Estimates only: a machine-learned model predicted what each named method would give, and no value below is a calculation or measurement. Some random noise has been added.

With ML-predicted HSE06, the pair binding energy for substitutional S on the Se site and a vacant Se site on neighbouring sites in 1L-MoSe₂ (remark: all defects neutral) is 0.45 eV.
Note that the ML-predicted HSE06 binding energy (positive if they attract) (between neutral defects) for the Ga-Mg pair (Ga_{Mo}–Mg_{Mo}) in molybdenite (MoS2) (P6_3/mmc, no. 194) is 0.6 eV.
The table lists the ML-predicted HSE06 pair binding energy for an added Mn atom on top of the layer next to Au occupying one W site in 1L-WSe₂ (remark: all defects neutral) as about 3.37 eV.
According to ML-predicted HSE06, the binding energy (separated minus paired, all defects neutral) for a complex of the Ag_W substitutional defect and the Mg-on-W substitution at nearest-neighbour separation in 1L-WSe₂ equals 1.2 eV.
The table lists the ML-predicted HSE06 complex binding energy for neutral defects (positive means attraction) for the Cu–Pt complex (Cu_i–Pt_i) in GaP as 0.68 eV.
Note that the ML-predicted HSE06 binding energy (positive if they attract) (between neutral defects) for a pair made of Ru incorporated on the Ce sublattice and Ag incorporated on the Ce sublattice in fluorite CeO2 is 0.3 eV.
According to ML-predicted HSE06, the binding energy (positive if they attract) (between neutral defects) for a pair made of a C-for-O substitution and an interstitial Pt atom in monoclinic O2Zr equals 4.3 eV.
Question: For a platinum interstitial next to an antimony-on-oxygen substitution in rutile GeO2, what is the complex binding energy (positive means attraction) for neutral defects in ML-predicted HSE06? Answer: 3.1 eV.
In ML-predicted HSE06, the binding energy (positive if they attract) (between neutral defects) associated with interstitial vanadium paired with a C atom occupying a N lattice site in wurtzite gallium nitride is about 4.30 eV.
For a system consisting of the Au_i–Mn_i pair in sinoite (Si2N2O), the ML-predicted HSE06 binding energy (isolated defects minus complex) for neutral defects is 2.7 eV.
[ML-predicted HSE06] The binding energy (positive if they attract) (between neutral defects) for Hf on N's site next to Te on O's site in Si2N2O (Cmc21) is about 0.8 eV.
Note on Ni on Al's site next to P on Al's site in zinc-blende AlAs (F-43m): pair binding energy (neutral defects, positive = bound) with ML-predicted HSE06 is 0.7 eV.
ML-predicted HSE06 binding energy for neutral pair from neutral constituents (energy cost of separating the pair) for a nearest-neighbor Fe(i)–Mo(i) pair in rutile TiO2: -0.2 eV.
If ML-predicted HSE06 is used for the complex formed by a C-on-Ga substitution and a Zr interstitial in zinc blende GaP (F$\bar{4}$3m, No. 216), the resulting complex binding energy for neutral pair from neutral constituents (energy released on pairing) is about 2.5 eV.
